Surrogate-model predictions

Al(111)/SrSnO3(001) / ML-r2SCAN+rVV10 (remark: this method failed a lab check: a work of adhesion's change between two substrates) / work of interfacial separation per unit area: 2.23 J m⁻²